Calculated results with some random noise added

crystal & symmetry & case & functional & remark & result \\
\hline
monoclinic HfO2 & - & extra, interstitial copper atom beside zirconium replacing a hafnium atom & approximate HSE06 & - & neutral complex dissociation energy 0.1 eV \\
4H-carborundum & - & interstitial vanadium diffusion, q=+2, unpaired electrons: 3 & approximate r2SCAN & - & migration energy for two-dimensional diffusion in the (0 0 1) plane 3.08 eV \\
alpha-Al2O3 & R-3c & single Cu interstitial and Ga occupying one Al site on neighbouring sites & approximate HSE06 & the host may rearrange around Ga_Al–Cu_i(-1); the host may rearrange around Cu_i(-1) & energy released by the reaction Ga_Al(0) + Cu_i(-1) → Ga_Al–Cu_i(-1) 1.59 eV \\
SiO2 & P3221 & vanadium migration by the interstitial mechanism, α-quartz, charge +2, unpaired electrons: 3 & approximate HSE06 hybrid DFT & - & E$_{mig}$ along [0 0 1] 0.48 eV \\
wurtzite GaN & - & In_Ga-Li_Ga pair & approximate HSE06 & - & energy of the 0/-1 transition above the valence band top 0.35 eV \\
ZnO & P63mc & beryllium migration by the vacancy mechanism, wurtzite, on Zn's site, paired with a vacancy of Zn, charge -2 & approximate r2SCAN & - & kinetic barrier to long-range diffusion (in all three dimensions) 1.7 eV \\
anatase TiO2 & - & nearest-neighbour configuration of N at a site normally held by O and the Y-on-Ti substitution & approximate HSE06 & N_O–Y_Ti(+6) may not be converged; the host may rearrange around N_O–Y_Ti(+6); the host may rearrange around N_O(+7); N_O(+7) may not be converged & energy released by the reaction N_O(+7) + Y_Ti(-1) → N_O–Y_Ti(+6) -0.09 eV \\
Hf0.5Zr0.5O2 in hafnia's polar orthorhombic form, with Hf and Zr in alternate (001) planes & - & yttrium in place of one zirconium atom beside yttrium replacing a hafnium atom & approximate HSE06 & the host may rearrange around Y_Hf–Y_Zr(+2); the host may rearrange around Y_Hf–Y_Zr(+1) & transition level above valence band (+2/+1) 0.54 eV \\
monoclinic ZrO2 & P21/c & one Y atom in place of a host Zr atom and the C_O substitutional defect side by side & approximate HSE06 & the host may rearrange around C_O(+4) & binding energy (positive if they attract) (C_O(+4) + Y_Zr(-1) → C_O–Y_Zr(+3)) 1.39 eV \\
InGaZnO4 & P2/m & Al_Ga-F_i complex, an ordered alloy & approximate HSE06 & Al_Ga–F_i can rearrange into a lower defect; F_i can rearrange into a lower defect & binding energy with pair and constituents neutral 0.17 eV \\
β-Ga2O3 & - & Al substituting for Ga next to a missing O atom & approximate HSE06 & Al_Ga–v_O(+2) has rearranged away from the named sites & +2/0 level, VBM-referenced 2.78 eV \\
bixbyite In2O3 & - & Zn on the In sublattice adjacent to a single Zr atom replacing In & approximate HSE06 & - & charge-conserving binding energy for Zn_In(0) + Zr_In(+1) → Zn_In–Zr_In(+1) 0.53 eV \\